Surrogate-model predictions

Calculations on Pm-3m PdCu3(100) on Fd-3m LaNi2(100) with ML-estimated r2SCAN+rVV10 yield a separation work of 3.37 J m-2.
Calculations on Ti(0001)/scheelite-structured BaWO<sub>4</sub>(101) with ML-estimated r2SCAN+rVV10 (remark: this method failed a lab check: a work of adhesion's change between two substrates) yield an ideal work of separation (W<sub>sep</sub>) of 1 J m-2.
With ML-estimated r2SCAN+rVV10, we obtain for cubic ScAs(100) grown on cubic LaRu<sub>2</sub>(110) a separation work of 2.28 J m-2.
Calculations on Pnma Fe3C(010) on Pm-3m PdCu3(111) with ML-estimated r2SCAN+rVV10 yield a separation work of 3.71 J m-2.
Calculations on cubic ScAl<sub>3</sub>(111) grown on TaN(11-20) (P-6m2) with ML-estimated r2SCAN+rVV10 yield a separation work of 3.43 J m-2.
Calculations on cubic LaPb<sub>3</sub>(100) grown on hcp Tl(0001) with ML-estimated r2SCAN+rVV10 yield a separation work of 1.11 J m-2.
With ML-estimated r2SCAN+rVV10, we obtain for rhombohedral RbTbSe<sub>2</sub>(11-20) grown on rhombohedral Sb<sub>2</sub>TeSe<sub>2</sub>(0001) a separation work of 0.34 J m-2.
With ML-estimated r2SCAN+rVV10, we obtain for TaN(10-10) (P-6m2) grown on tetragonal Ba<sub>3</sub>TiS<sub>5</sub>(001) (remark: this method failed a lab check: work of separation) a separation work of 1.1 J m-2.
Calculations on cubic HfC(100) grown on fluorite-type PrH<sub>2</sub>(110) with ML-estimated r2SCAN+rVV10 yield a separation work of 1.47 J m-2.
With ML-estimated r2SCAN+rVV10, we obtain for bcc Ta(110) grown on monoclinic MgV<sub>2</sub>O<sub>6</sub>(001) (remark: this method failed a lab check: work of separation) a separation work of 2.62 J m-2.
With ML-estimated r2SCAN+rVV10, we obtain for emplectite BiCuS<sub>2</sub>(001) grown on tetragonal SmSF(001) a separation work of 0.44 J m-2.
Calculations on hexagonal C(0001) grown on zircon-type HfSiO<sub>4</sub>(101) with ML-estimated r2SCAN+rVV10 (remark: this method failed a lab check: work of separation) yield a separation work of 0.39 J m-2.
With ML-estimated r2SCAN+rVV10, we obtain for rhombohedral Ni<sub>3</sub>S<sub>2</sub>(01-12) grown on hexagonal HfB<sub>2</sub>(0001) a separation work of 4.21 J m-2.
With ML-estimated r2SCAN+rVV10, we obtain for body-centered tetragonal In(101) grown on rhombohedral NaInS<sub>2</sub>(10-14) (remark: this method failed a lab check: work of separation) a separation work of 0.51 J m-2.
Calculations on cubic Ir(111) grown on rhombohedral CaPtF<sub>6</sub>(01-12) with ML-estimated r2SCAN+rVV10 (remark: this method failed a lab check: work of separation) yield a separation work of 0.81 J m-2.
Calculations on tetragonal MnIr(101) grown on rhombohedral PtTe(0001) with ML-estimated r2SCAN+rVV10 yield a separation work of 1.69 J m-2.
Calculations on cubic YPt<sub>3</sub>(110) grown on cubic Rb<sub>2</sub>Se(110) with ML-estimated r2SCAN+rVV10 (remark: this method failed a lab check: work of separation) yield a separation work of 1.52 J m-2.
With ML-estimated r2SCAN+rVV10, we obtain for tetragonal Y<sub>2</sub>BiO<sub>2</sub>(103) grown on cubic FeNi<sub>3</sub>(110) a separation work of 1.92 J m-2.
With ML-estimated r2SCAN+rVV10, we obtain for I41md NbAs(001) on P63/mmc Ru(10-10) a separation work of 5.42 J m-2.
Calculations on cubic RhSi(111) grown on trigonal TiTe<sub>2</sub>(0001) with ML-estimated r2SCAN+rVV10 yield a separation work of 1.66 J m-2.
Calculations on P63/mmc Sr(0001) on P4/mmm NbIr(101) with ML-estimated r2SCAN+rVV10 yield a separation work of 2.11 J m-2.
Calculations on hexagonal InGaO<sub>3</sub>(0001) grown on cubic BeS(111)B with ML-estimated r2SCAN+rVV10 yield a separation work of 1.47 J m-2.
Calculations on Pb(001)/orthorhombic perovskite-structured YAlO<sub>3</sub>(001) with ML-estimated r2SCAN+rVV10 (remark: this method failed a lab check: a work of adhesion's change between two substrates) yield an ideal work of separation (W<sub>sep</sub>) of 0.5 J m-2.
With ML-estimated r2SCAN+rVV10, we obtain for hexagonal HfB<sub>2</sub>(0001) grown on trigonal Ge<sub>2</sub>As<sub>2</sub>Te<sub>5</sub>(0001) (remark: this method failed a lab check: work of separation) a separation work of 2.29 J m-2.